Approximate values: calculated results with some random noise added.

The table lists the approximate HSE06 energy relative to the main interface site (in place of As, in the interior of In0.5Al0.5As) for Se replacing As at the interface between In0.5Al0.5As and the In0.5Ga0.5As(001) substrate (1.44×10¹⁴ per cm²) as about 0.11 eV.
Approximate r²SCAN predicts the energy relative to the main interface site (in place of Ge, in the second atomic layer of Ge) for Zn substituting for Ge at the interface between GaAs and the Ge(110) substrate (1.46×10¹⁴ per cm²) to be about 0.15 eV.
According to approximate HSE06, the energy relative to the main interface site (in place of Ge, in the interior of Ge) for P in place of Ge or Si at the interface of Si0.5Ge0.5 on Ge(001) (1.55×10¹⁴ per cm²) (remark: the alloy is an ordered stand-in) equals about 0.18 eV.
With the approximate r²SCAN functional, the energy relative to the main interface site (in place of As, in the seventh atomic layer of GaAs) for Bi replacing As at the interface between Al0.5Ga0.5As and the GaAs(001) substrate (1.56×10¹⁴ per cm²) works out to about 0.02 eV.
For the energy relative to the main interface site (in place of As, in the interior of AlAs) for Te replacing As at the interface between AlAs and the GaAs(001) substrate (1.56×10¹⁴ per cm²), the approximate HSE06 value is about 0.0 eV.
The energy relative to the main interface site (in place of Si, in the interior of Si0.5Ge0.5) obtained with approximate r²SCAN for Pb_Ge or Pb_Si at the Si0.5Ge0.5/Ge(001) heterointerface (1.55×10¹⁴ per cm²) (remark: the alloy is an ordered stand-in) is about 0.05 eV.
Note on Cd replacing Ga at the interface between InAs and the GaSb(001) substrate (1.33×10¹⁴ per cm²): energy relative to the main interface site (in place of Ga, in the fourth atomic layer of GaSb) with approximate r²SCAN is -0.02 eV.
Evaluating the energy relative to the main interface site (in place of Ge, in the interior of Ge) for In substituting for Ge at the interface between GaAs and the Ge(001) substrate (1.55×10¹⁴ per cm²) with approximate r²SCAN gives about 0.7 eV.
We report the approximate HSE06 energy relative to the main interface site (in place of Si, in the interior of Si) for B substituting for Si at the interface between GaP and the Si(001) substrate (1.69×10¹⁴ per cm²) as 0.31 eV.
The energy relative to the main interface site (as an interstitial, in the interior of Ge) obtained with approximate r²SCAN for Br_i at the Ge/Si0.25Ge0.75(001) heterointerface (1.59×10¹⁴ per cm²) (remark: the alloy is an ordered stand-in) is 1.7 eV.
The approximate r²SCAN functional places the energy relative to the main interface site (in place of P, in the interior of InP) for Se in place of As or P at the interface of In0.5Ga0.5As on InP(001) (1.43×10¹⁴ per cm²) at 0.08 eV.
Result for substitutional B on Ge or Si sites at the Si/Si0.75Ge0.25(001) heterointerface (1.66×10¹⁴ per cm²) (remark: the alloy is an ordered stand-in), approximate HSE06 level, energy relative to the main interface site (in place of Si, in the second atomic layer of Si0.75Ge0.25): about -0.05 eV.
With the approximate HSE06 functional, the energy relative to the main interface site (in place of Ga, in the interior of In0.5Ga0.5As) for the Zn-for-Ga or Zn-for-In substitution at the heterointerface of In0.5Ga0.5As on (001)-oriented InP (1.43×10¹⁴ per cm²) works out to about -0.04 eV.
The entry for Be_Ge or Be_Si at the Si0.5Ge0.5/Ge(001) heterointerface (1.55×10¹⁴ per cm²) (remark: the alloy is an ordered stand-in) records the approximate r²SCAN energy relative to the main interface site (in place of Ge, in the third atomic layer of Ge) as 0.1 eV.
For Pb_Ge or Pb_Si at the Si0.5Ge0.5/Ge(001) heterointerface (1.55×10¹⁴ per cm²) (remark: the alloy is an ordered stand-in), the energy relative to the main interface site (in place of Ge, in the interior of Si0.5Ge0.5) at the approximate r²SCAN level of theory is 0.1 eV.
